According to ML-r2SCAN with HSE06 band edges, the NiB–c-BN(110) interface (remark: this method failed a lab check) has a ΦBn of 2.91 eV.

According to ML-r2SCAN with HSE06 band edges, In on Mg's site in MgCN2 [R-3m] (in the growth that favours it most) (remark: further charges may be stable) has an E_form (EF at midgap) of 2.05 eV.

According to ML-DFT (r2SCAN), Mg-doped Ag at 650 K has an intergranular segregation free energy of -0.13 eV.

At the ML-r2SCAN+rVV10 level, P6/mmm YB2(11-20) deposited on Pnma MoO3(100) (remark: this method failed a lab check) shows a work of separation of 2.91 J/m2.

According to ML-r2SCAN+rVV10 with HSE06 band edges, P6_3/mmc Ta2GaC(0001) on F-43m GaAs(110) (remark: this method failed a lab check) has a ΦBn of 0.37 eV.

According to ML-r2SCAN+rVV10, Pnma YScO3(001) deposited on Fm-3m Cu(111), fit 2 (remark: this method failed a lab check) has a work of separation of 1.60 J/m2.

At the ML-DFT (r2SCAN) level, Ti4MnBi2 [#140] shows a Drude plasma frequency of 1.65 eV.

At the ML-r2SCAN+rVV10 level, Lu4Hf3MgN5 [#156] shows an E_f of -1.58 eV per atom.

According to ML-DFT (r2SCAN), amorphous Zr87Al13 oxide (remark: a learned potential made the glass) has a zero-frequency dielectric constant of 22.2.

At the ML-DFT (r2SCAN) level, Ba3La3Sn2Ir [#139] shows a bulk modulus B of 32.1 GPa.

At the ML-DFT (r2SCAN) level, ScNiSi(21-30) [#189] shows a work function Φ of 3.74 eV.

At the ML model of the study of a defect (r2SCAN, against HSE06's band edges, with one trapped carrier's self-interaction removed) level, an iron atom occupying a carbon lattice site (Fe_{C}) in KBC4O8 [#33] (remark: further charges may be stable) shows a defect formation energy at mid-gap under the most favorable growth conditions of 2.04 eV.

According to ML-DFT (r2SCAN), FeNb5C3 [#157] has an E_f of -0.45 eV per atom.

At the ML-r2SCAN+rVV10 level, Al3AsTe2O [#8] shows a predicted bandgap of 1.32 eV.

According to ML-DFT (r2SCAN), Mo and Ge on each other's sites in Zr6Si3NiGe6Mo [P63/mmc] (charge: 0) has a formation energy of a pair of neighbouring anti-site defects of 2.56 eV.

According to ML-r2SCAN with HSE06's shift, glassy tin-tellurium-selenium (19 at.% Sn, 32 at.% Te and 49 at.% Se) (remark: a learned potential made the glass; this method failed a lab check) has a predicted Tauc band gap of 0.85 eV.

At the ML-r2SCAN+rVV10 level, paired Na-on-Si and Si-on-Na antisites in Na8SiSb4 [#227] (charge: 0) shows a formation energy of a pair of neighbouring anti-site defects of 1.94 eV.

At the ML-DFT (r2SCAN) level, NaBaB5O9 [P21/c] shows a hole effective mass of 13.2 m_e.

At the ML-DFT (r2SCAN) level, Dy2Te4O11 [#167] shows an E_f of -1.97 eV per atom.

At the ML-DFT (r2SCAN) level, Co3Ag15Sn4Ge2 [#107] shows a bulk modulus B of 95 GPa.

At the ML-DFT (r2SCAN) level, largely disordered PtHf on amorphous Al2O3 with 4.5 O/nm² between them (remark: a learned potential made the glass; this method failed a lab check) shows an effective work function of 3.96 eV.

At the ML-r2SCAN+U level, Sc7P9O24 [P1] shows a hole effective mass of 4.8 m_e.

At the ML-r2SCAN+rVV10 with HSE06 band edges level, a chlorine atom occupying a sulfur lattice site (Cl_{S}) in Bi2S3 [#62] (under the most favorable growth conditions for the defect) (remark: further charges may be stable) shows an E_form (EF at midgap) of -0.35 eV.

According to ML-r2SCAN+rVV10, R-3m Bi2Se3(0001) on P63/m Si3N4(10-10) (remark: this method failed a lab check) has a work of separation of 0.72 J/m2.